Task: estimate the ML-r2SCAN result for a neutral vacant Zn site in Zr2Zn2Sn [P63/mmc, #194] (Zn-rich regime).
Answer: formation energy 1.44 eV

Q: What does ML-r²SCAN+rVV10 give for a neutral vacant Pb site in ordered Cs0.5Rb1.5ZnPb [Pm, #6] (Pb-rich regime)?
A: The formation energy is 1.67 eV.

Task: estimate the ML-r²SCAN+rVV10 result for a neutral vacant Ag site in Ag2SnIn2S5 [I-42d, #122] (Ag-rich regime).
Answer: formation energy 0.40 eV

Q: What does ML-r2SCAN give for a neutral vacant Mg site in MgW2O7 [P-1, #2] (Mg-rich regime)?
A: The formation energy is 9.83 eV.

Q: What does ML-r2SCAN give for a neutral vacant Rh site in FeRh4CuIn2 [P4/mmm, #123] (Rh-rich regime)?
A: The formation energy is 1.05 eV.

Task: estimate the ML-r2SCAN result for a neutral vacant Si site in RhSi3 [Cmce, #64] (Si-rich regime).
Answer: formation energy 0.79 eV

Q: What does ML-r²SCAN+rVV10 give for a neutral vacant Te site in ordered Sb2Se1.5Te1.5 [Pmc21, #26] (Te-rich regime)?
A: The formation energy is 1.31 eV.

Q: What does ML-r2SCAN give for a neutral vacant O site in NaAg7Ta8O24 [Pm, #6] (O-rich regime)?
A: The formation energy is 4.32 eV.

Task: estimate the ML-r2SCAN result for a neutral S vacancy in Tm11S14 [P-1] (S-rich).
Answer: formation energy 4.97 eV

Task: estimate the ML-r²SCAN+rVV10 result for a neutral vacant Na site in Na2Mn2C12O12·2H2O [P21/c, #14] (Na-rich regime).
Answer: formation energy 3.64 eV

Task: estimate the ML-r²SCAN+U result for a neutral vacant O site in SrClO3 [C2/m, #12] (O-rich regime).
Answer: formation energy 0.74 eV

Task: estimate the ML-r2SCAN result for a neutral vacant Nb site in Eu3NbO7 [Cmcm, #63] (Nb-rich regime).
Answer: formation energy 13.75 eV